| Formula | Symmetry | Theory | Imaginary part of the relative permittivity at 633 nm |
|---|---|---|---|
| Mg5Zn2Ti2 | P-1 | ML-DFT-r2SCAN | 27.1 |
| ScPdC | P-62m, No. 189 | ML-DFT-r2SCAN | 12.7 |
| Ba6GaSi12Sn2Pt9 | Pmmn, No. 59 | ML-DFT-r2SCAN | 14.5 |
| Zr2Zn2CrN3 | R-3m, No. 166 | ML-DFT-r2SCAN | 14.1 |
| La4Mg3Ir2 | P2/m, No. 10 | ML-DFT-r2SCAN | 15.9 |
| SrPdSn6 | Amm2, No. 38 | ML-DFT-r2SCAN | 25.3 |
| Y2Mg2Pt3Rh2 | Pm-3m, No. 221 | ML-DFT-r2SCAN | 15.5 |
| ordered Sr0.5Ca1.5Y2AlPd3 | I4/mmm, No. 139 | ML-DFT-r2SCAN | 10.8 |
| WCd2 | P6/mmm | ML-DFT-r2SCAN | 20.8 |
| SrPdAu2Zn2 | Cmmm | ML-DFT-r2SCAN | 10.3 |
| HfW2 | Cmcm, No. 63 | ML-DFT-r2SCAN | 27.1 |
| FPd6Al12 | R-3m, No. 166 | ML-DFT-r2SCAN | 25.8 |
| Ni7AlSb2Si2 | I4/mmm, No. 139 | ML-DFT-r2SCAN | 20.9 |
| Zr10RuIn6 | Ima2, No. 46 | ML-DFT-r2SCAN | 18.7 |
| MgTi5Pd6 | Immm, No. 71 | ML-DFT-r2SCAN | 14.1 |
| Sc6FeCo | I4/mmm, No. 139 | ML-DFT-r2SCAN | 14.9 |